Surrogate-model predictions for known or invented materials (not calculations):

| formula | space group | system | functional | remark | result |
|---|---|---|---|---|---|
| Cu2Fe3Mn5As5 | I4mm | - | ML-r²SCAN | - | estimated electronic band gap 0.00 eV |
| In0.125Al0.0625Ga0.8125As/Al0.6875Ga0.3125As0.4375P0.5625 heterostructure on GaAs(001) | - | - | ML-HSE06 with spin–orbit coupling | this method failed a lab check | VBM of In0.125Al0.0625Ga0.8125As relative to Al0.6875Ga0.3125As0.4375P0.5625 0.59 eV |
| Ca5Y2O8 | Immm | (130) surface | ML-r²SCAN+rVV10 | - | valence band maximum below the vacuum level 4.29 eV |
| Pt2Fe2YLa | P4/nmm | - | ML-r²SCAN | - | formation energy per atom -0.66 eV atom⁻¹ |
| SnAl4Sb2Te | P-42m | (001)-oriented surface | ML-r²SCAN | - | valence band maximum below the vacuum level 5.06 eV |
| Sn(100)/1L SnSe | - | - | ML-r²SCAN+rVV10 | - | rigid work of separation 0.55 J/m^2 |
| Cu | - | isolated P solute atom | ML-r²SCAN | - | enthalpy of dissolution of the solute from its elemental form 0.19 eV |
| SnCd10Mg4Te16 | Cm | - | ML-HSE06 | - | estimated electronic band gap 1.19 eV |
| film of orthorhombic Mo2C(010) on cubic CaS(100) | - | - | ML-r²SCAN+rVV10 with HSE06 band edges | this method failed a lab check | n-type barrier height 0.66 eV |
| Zn0.25Cd0.75Se/In0.875Ga0.125As0.1875P0.8125 on In0.375Ga0.625As(001) | - | - | ML-HSE06 with spin–orbit coupling | this method failed a lab check | VBM of Zn0.25Cd0.75Se relative to In0.875Ga0.125As0.1875P0.8125 -0.39 eV |
| OsRbOCl4 | C2/m | - | ML-r²SCAN+rVV10 | - | estimated electronic band gap 0.47 eV |
| SrPb31Se32 | Pm-3m | - | ML-r²SCAN+rVV10 | - | estimated electronic band gap 0.58 eV |
| Cs3SbS4 | Pnma | Se substitutional on Sb (SeSb) | ML-r²SCAN+rVV10 with HSE06 band edges | further charges may be stable | (+1/0) CTL above the VBM 1.48 eV |
| Rh4Mo3 | Cmcm | - | ML-r²SCAN | without LO-TO splitting | highest Γ-point phonon frequency 245 1/cm |
| BiYSr2O6 | P2_1 | - | ML-r²SCAN | without LO-TO splitting | highest Γ-point phonon frequency 656 1/cm |
| GaIrFeTi | F-43m | - | ML-HSE06 | - | optical dielectric constant 25.5 |
| LiKSO4 | Pna2_1 | (110)-oriented surface | ML-r²SCAN | - | E_surf 0.39 J/m^2 |
| SnAl2GaKP4 | P6_3mc | - | ML-GW (G0W0@HSE06) | - | estimated electronic band gap 1.76 eV |
| Pt2Ge on CdS(10-10) | - | - | ML-r²SCAN | - | interface energy E_int 0.87 J/m^2 |
| Cr3Mn3TaAs8 | Cmcm | Cr–As exchange defect, charge: 0 | ML-r²SCAN | - | E_f (close antisite pair) 2.82 eV |
| MgNi2SnIr10Au | R-3m | - | ML-r²SCAN | - | estimated electronic band gap 0.00 eV |
| Mg3Te2S | Cmc2_1 | temperature: 300 | ML-r²SCAN | - | average lattice thermal conductivity κL at 300 K without isotope scattering (Boltzmann transport equation, r2SCAN) 7.3 W/(m K) |
| Ti6ON2 | Pnnm | - | ML-r²SCAN | - | ρ(300 K) 71 micro-ohm cm |
| AgN3O4 | Pbca | (102)-oriented surface, from the bulk band edges | ML-r²SCAN | - | valence band maximum below the vacuum level 6.58 eV |
| Be3CrB2 | Fmm2 | (131)-oriented surface | ML-RPBE | - | H adsorption energy (RPBE) -0.67 eV |
| Mo3Ge contact on AlGaN2(000-1) | - | - | ML-r²SCAN | - | interface energy E_int 1.81 J/m^2 |
| Mg0.5Zr0.25Hf0.25O1.5 glass | - | - | ML-r²SCAN | a learned potential made the glass | zero-frequency dielectric constant 16.9 |
| Pm-3n Nb3Sn(111) on P63mc ZnO(10-10) | - | - | ML-r²SCAN+rVV10 | this method failed a lab check | work of separation (WoS) 2.81 J/m^2 |
| film of hexagonal MnAs(10-10) on orthorhombic Ta3N5(110) | - | - | ML-r²SCAN+rVV10 | this method failed a lab check | work of separation (WoS) 1.00 J/m^2 |
| SrSc2S4O12 | P-1 | - | ML-r²SCANh | - | ε(0) 9.8 |
| Ba2Ra3Sr6MgMo6O27 | P-1 | - | ML-r²SCAN+U | - | conduction-band effective mass 2.22 m_0 |
| film of trigonal Sc2C(0001) on orthorhombic MoO3(100) | - | - | ML-r²SCAN+rVV10 | this method failed a lab check | work of separation (WoS) 5.03 J/m^2 |